Rough figures, taken from calculations and perturbed at random

| Crystal | System | Functional | Binding energy (positive if they attract) (between neutral defects) [eV] |
|---|---|---|---|
| beta-Si3N4 | C substituting for Si immediately neighbouring C at a site normally held by Si | approximate HSE06 | -0.48 |